Q: What does ML-DFT-r2SCAN give for Hf4Zr6Al10Cu5Ag15 (Amm2)?
A: The wavelength (dip in reflectance) is 494 nm.

Q: What does ML-DFT-r2SCAN give for SnTaMoRu (F-43m)?
A: The wavelength (dip in reflectance) is 508 nm.

Q: What does ML-r²SCAN+rVV10 give for LaPd$_{2}$SnSb (No. 119)?
A: The wavelength (dip in reflectance) is 467 nm.

Task: estimate the ML-DFT-r2SCAN result for SrLa$_{16}$Mg$_{2}$Co$_{8}$B (No. 143).
Answer: wavelength (dip in reflectance) 522 nm

Q: What does ML-r²SCAN+rVV10 give for Sn$_{3}$ZrS$_{4}$ (No. 139)?
A: The wavelength (dip in reflectance) is 525 nm.

Task: estimate the ML-r²SCAN+rVV10 result for Sr2NiSb2 (C2/m).
Answer: wavelength (dip in reflectance) 456 nm

Task: estimate the ML-DFT-r2SCAN result for ScWPtGa (No. 216).
Answer: wavelength (dip in reflectance) 487 nm

Task: estimate the ML-DFT-r2SCAN result for BaPdSn$_{2}$Si (No. 107).
Answer: wavelength (dip in reflectance) 708 nm